Output of a DFT surrogate for real and hypothetical materials:

* YSc3Pt4Sb4 (P-43m), (110) surface: ML-r2SCAN E_surf 1.36 J/m²
* HfTi4W3 (#166), (10-11) facet: ML-RPBE ΔE_ads(CO) at the RPBE level -2.75 eV
* SnSe2 monolayer supported on Pb (100): ML-r2SCAN+rVV10 energy per unit area to separate the interface into unrelaxed slabs 0.65 J/m²
* amorphous Ge42Ta35Sc23 oxide: ML-r2SCAN (remark: a learned potential made the glass) per-atom formation energy -2.73 eV atom⁻¹
* NaBiTeS (#160), (11-20) facet, from the bulk band edges: ML-r2SCAN+rVV10 E_vac − E_VBM 5.02 eV
* Sr3Ru2O9 (P-1): ML-r2SCAN hole effective mass 14.3 m0
* BaAlFeO4 (#2): ML-r2SCAN+rVV10 (remark: without LO-TO splitting) maximum zone-center phonon frequency (no LO-TO splitting) 854 cm⁻¹
* tetragonal AgInSe2 (110) with a monoclinic YNbO4 (010) overlayer: ML-r2SCAN+rVV10 with HSE06 band edges valence band offset ΔEv (positive if lower in AgInSe2) -2.82 eV